{"compound": "interface between NbSi2 and Ga2AsP(001)", "method": "ML-r2SCAN", "interface energy [J/m²]": 1.44}
{"compound": "ordered CsCd3Sb2.5As5.5", "space_group": "Fmm2", "method": "ML-r2SCAN+rVV10", "mean linear thermal expansion at 300 K [ppm/K]": 10.7}
{"compound": "Cu", "system": "barium dissolved at low concentration", "method": "ML-r2SCAN", "heat of solution from its element [eV]": 4.31}
{"compound": "SiC(100) [F-43m] on monoclinic CaGa4O7(100)", "method": "ML-r2SCAN+rVV10 with HSE06 band edges", "valence offset (film less substrate) [eV]": 2.31}
{"compound": "Ag2CaSnS4", "space_group": "Pmn21", "system": "at 300 K", "method": "ML-r2SCAN+rVV10", "isotopically pure lattice thermal conductivity [W/(m K)]": 0.54}
{"compound": "SrBi2Se4", "space_group": "I4/m", "system": "selenium antisite on the strontium site (SeSr)", "method": "ML-HSE06", "remark": "further charges may be stable", "transition level above valence band (+1/0) [eV]": 0.43}
{"compound": "R-3m PtCoO2(0001) on R-3 Y6WO12(01-12), fit 2", "method": "ML-r2SCAN+rVV10", "remark": "this method failed a lab check", "work of separation [J/m²]": 2.15}
{"compound": "amorphous Ta0.9Hf0.1O2.45–4H-SiC interface", "method": "ML-r2SCAN with hybrid band edges", "remark": "a learned potential made the glass; this method failed a lab check", "electron barrier [eV]": 0.37}
{"compound": "CaLa2As2Te", "space_group": "P2_1/c", "method": "ML-r2SCAN+rVV10", "remark": "without LO-TO splitting", "top optical phonon [cm-1]": 209}
{"compound": "hexagonal Si3N4(11-20) with an orthorhombic Ti2Se(010) overlayer", "method": "ML-r2SCAN+rVV10 with HSE06 band edges", "remark": "this method failed a lab check", "electron barrier [eV]": 3.15}
{"compound": "Ga4SnS4", "space_group": "Pa-3", "method": "ML-r2SCAN", "predicted band gap [eV]": 2.37}
{"compound": "TiO2", "space_group": "P21/c", "system": "Nb on Ti's site, in the growth that favours it most", "method": "ML-r2SCAN with HSE06 band edges", "remark": "further charges may be stable", "formation energy with Fermi level in mid gap [eV]": -0.07}
{"compound": "Hf-doped hcp-Co at 800 K", "method": "ML-r2SCAN", "free energy of segregation to grain boundaries [eV]": -0.66}
{"compound": "interface between MgEr and ZnO(000-1)", "method": "ML-r2SCAN with HSE06 band edges", "remark": "this method failed a lab check; 4f levels left out", "electron barrier [eV]": -0.16}
{"compound": "(100) K2AgAuS2 surface", "space_group": "C2/m", "method": "ML-RPBE", "adsorption energy of CO by RPBE [eV]": -0.06}
{"compound": "R-3m PdCoO2(0001) on P63/mmc MoS2(0001)", "method": "ML-r2SCAN+rVV10 with HSE06 band edges", "remark": "this method failed a lab check", "electron barrier [eV]": 0.58}
{"compound": "Ta2Mn2In", "space_group": "P4/mbm", "method": "ML-r2SCAN", "predicted band gap [eV]": 0.00}
{"compound": "Ba-Al-In metallic glass (31 at.% Al and 25 at.% In, balance Ba)", "method": "ML-r2SCAN with HSE06's shift", "remark": "a learned potential made the glass; this method failed a lab check", "predicted Tauc gap [eV]": 1.74}
{"compound": "WRh7", "space_group": "P-6m2", "method": "ML-r2SCAN", "predicted band gap [eV]": 0.00}
{"compound": "F-43m TiPtSn(100) on Fd-3m Bi2Ru2O7(111)", "method": "ML-r2SCAN+rVV10", "remark": "this method failed a lab check", "work of separation [J/m²]": 2.60}
{"compound": "(0001) YNbC2 surface", "space_group": "R-3m", "method": "ML-r2SCAN", "surface energy [J/m2]": 2.43}
{"compound": "two-layer VAgP2Se6", "method": "ML-r2SCAN+rVV10", "remark": "this method failed a lab check", "work of separation [J/m²]": 0.263}
{"compound": "β-AlIn0.25Ga0.75O3/β-Al1.5Ga0.5O3 on β-Ga2O3(010)", "method": "an ML model of a dielectric-dependent hybrid with spin–orbit coupling", "remark": "this method failed a lab check", "hole barrier from the first layer into the second [eV]": 0.05}
{"compound": "RhRuF6", "space_group": "P4/nmm", "method": "ML-r2SCAN", "mean electron mass [m_e]": 10.4}